Crystal & Symmetry & Case & Method & Valence band maximum below the vacuum level [eV] \\
\hline
triclinic Cr2XeF10 & P-1 & (0 0 1) face, from the bulk band edges & ML-DFT-HSE06 & 9.3 \\
W3Te2Se4 & Cm & (010) surface, from the bulk band edges & ML-DFT-HSE06 & 5.2 \\
orthorhombic dicalcium germanide & - & (1 0 1) face, from the bulk band edges & ML-DFT-HSE06 & 3.1 \\
trigonal TlScCr2O8 & P-3m1 & (01-11) face, from the bulk band edges & ML-DFT-r2SCAN & 7.8 \\
orthorhombic Ca4N2Se & Cmcm & (1 3 0) face, from the bulk band edges & ML-DFT-HSE06 & 3.6 \\
Tl3V4(PO4)6 & P-1 & (001) surface, from the bulk band edges & ML-r2SCAN+U & 5.6 \\
trigonal Tl4Fe2Ge8S7 & P3m1 & (01-11) face, from the bulk band edges & ML-DFT-HSE06 & 5.0 \\
Rb2Zn2ThSe3S2 & Cmcm & (130) surface, from the bulk band edges & ML-DFT-r2SCAN & 5.0 \\